Machine-learning estimates, not calculations

Formula, Space group, System, Method, Remark, Result
4H-SiC, -, Bi–O complex (Bi_C–O_i), ML-predicted HSE06, shallow levels aren't counted, (+3/+2) defect level below the bottom of the conduction band 3 eV
alpha-Al2O3, "R-3c, #167", Ba–C complex (BaAl–CO), surrogate HSE06, -, "binding energy of the complex ((Ba_Al-C_O)^{+1} from Ba_Al^{-1} + C_O^{+2}, isolated defects minus complex) 3.6 eV"
InGaZnO4, "P2/m, #10", "Sb–Cr complex (Sb_In–Cr_i), alloy with ordered site occupancy", surrogate HSE06, -, "binding energy of the complex (EF = Ev + Eg/2, isolated defects minus complex) -1.15 eV"
β-Ga2O3, -, Al–N complex (AlGa–NO), surrogate HSE06, -, "binding energy of the complex ((Al_Ga-N_O)^{+2} from Al_Ga^{0} + N_O^{+2}, isolated defects minus complex) -0.32 eV"
wurtzite AlN, -, Br–Mn complex (BrN–MnAl), ML-predicted HSE06, -, "binding energy of the complex ((Br_N-Mn_Al)^{0} from Br_N^{+1} + Mn_Al^{-1}, isolated defects minus complex) 1.46 eV"
tetragonal SnO, "P4/nmm, #129", "Be_i diffusion, doubly positive", ML-HSE06, -, migration barrier 0.75 eV
GaP, F-43m, "N migration by the interstitial mechanism, zinc-blende, charge +2", ML-estimated r2SCAN, -, migration barrier 1.48 eV
rutile GeO2, P42/mnm, As on Ge's site next to interstitial K, ML-HSE06, -, "binding energy of the complex (neutral pair from neutral constituents, isolated defects minus complex) 1.08 eV"
anatase (TiO2), -, Fe–Si complex (FeTi–SiTi), estimated HSE06, -, "binding energy of the complex (neutral pair from neutral constituents, isolated defects minus complex) 0.17 eV"
alpha-quartz SiO2, -, As–As complex (AsO–AsSi), ML-estimated HSE06, -, "binding energy of the complex (neutral pair from neutral constituents, isolated defects minus complex) 3.78 eV"
cubic diamond (C), -, In–N complex (InC–NC), estimated HSE06, shallow levels aren't counted, (-1/-2) defect level above the top of the valence band 5.04 eV
periclase (MgO), -, Ca–Cl complex (Ca_Mg–Cl_i), ML-predicted HSE06, shallow levels aren't counted, (+1/0) defect level above the top of the valence band 3.11 eV
monoclinic HfO2, P21/c, Se on O's site next to interstitial Cu, ML-estimated HSE06, -, "binding energy of the complex (neutral pair from neutral constituents, isolated defects minus complex) 0.7 eV"
BN, "F-43m, #216", Sb–Be complex (Sb_B–Be_i), ML-predicted HSE06, -, "binding energy of the complex (neutral pair from neutral constituents, isolated defects minus complex) 2.02 eV"
tetragonal ZrO2, "P4_2/nmc, #137", "Ta_i diffusion, singly positive", estimated HSE06, -, migration barrier 1.97 eV
rhombohedral LaAlO3, R-3c, C on La's site next to interstitial Cr, estimated HSE06, shallow levels aren't counted, (0/-1) defect level above the top of the valence band 3.57 eV
A-La2O3, -, Ta–K complex (Ta_La–K_i), ML-predicted HSE06, -, "binding energy of the complex ((Ta_La-K_i)^{-3} from Ta_La^{-2} + K_i^{-1}, isolated defects minus complex) 0.63 eV"
zinc-blende InP, "F-43m, #216", "Mo_i diffusion, singly positive", ML-estimated r2SCAN, -, migration barrier 1 eV
zinc-blende GaAs, F-43m, Mo on Ga's site next to interstitial Cl, surrogate HSE06, shallow levels aren't counted, (0/-1) defect level above the top of the valence band 1.04 eV
B4 ZnO, -, vacancy–K complex (V_Zn–K_i), surrogate HSE06, shallow levels aren't counted, (0/-1) defect level above the top of the valence band 0.54 eV
zinc-blende AlAs, F-43m, Se on As's site next to Sn on Al's site, ML-HSE06, -, "binding energy of the complex ((Se_As-Sn_Al)^{0} from Se_As^{+1} + Sn_Al^{+1} + 2 e⁻, isolated defects minus complex) 0.33 eV"
HfSiO4, I41/amd, "Te migration by the vacancy mechanism, zircon-type, on O's site, paired with a vacancy of O, charge -2", ML-predicted r2SCAN, -, migration barrier 4.52 eV
zinc-blende Si0.5Ge0.5, "F-43m, #216", "B–Li complex (B_Ge–Li_i), alloy with ordered site occupancy", surrogate HSE06, -, "binding energy of the complex ((B_Ge-Li_i)^{0} from B_Ge^{-1} + Li_i^{+1}, isolated defects minus complex) 0.3 eV"
ordered Hf0.5Zr0.5O2, "Pc, #7", "F–Fe complex (F_O–Fe_i), alloy with ordered site occupancy", surrogate HSE06, -, "binding energy of the complex ((F_O-Fe_i)^{+2} from F_O^{+1} + Fe_i^{+1}, isolated defects minus complex) -0.12 eV"